Estimates, from a fitted model

Columns: ML-estimated rigidity [GPa]; ML-estimated formation enthalpy per atom [eV/atom]; ML-estimated highest optical mode frequency [cm-1]
Zn3SbP 27, -0.22, 298
Sr2AlNi9 54, -0.19, 316
NaBaF3 31, -3.71, 339
ScCuPb 48, -0.44, 214
C0.9975Nb0.0025 533, -0.04, 1366
La4Hf2NiPt5 28, -0.98, 191
Rb2BeO2 16, -2.08, 880
MnCoPb 33, 0.07, 229
Fe2RhGe 65, -0.28, 248
Sr0.53Ca0.47H4SO6 16, -1.75, 2773
Br2CsRb 7.3, -2.07, 90.3
Dy2SrAl2S7 30, -1.98, 455
CsZnCl3 6.9, -1.88, 317
La11Y5O24 50, -3.80, 567
Ru2GaB2 120, -0.36, 728
Ni4Sb3.21Sn8.79 38, -0.23, 207